# A fitted model's guesses for materials that may not exist

[ML-r2SCAN] amorphous Zr92Al8 oxynitride with 23% N (remark: a learned potential made the glass): static dielectric constant = 25.8